Pt3Sn(111)/OsO2(101) (rutile structure) by ML-r2SCAN+rVV10 (remark: this method failed a lab check) => contact angle 87 degrees